Surrogate-model predictions

Crystal & Space group & Case & Functional & Remark & Result \\
\hline
4H-SiC & P63mc & Cl_C-Ru_Si pair & estimated HSE06 & shallow levels aren't counted & ε(+2/+1) − E_V 1.71 eV \\
beta-Si3N4 & P63/m & C_N-Sc_Si pair & ML-estimated HSE06 & - & complex binding energy with E_F at the conduction band's bottom -1.3 eV \\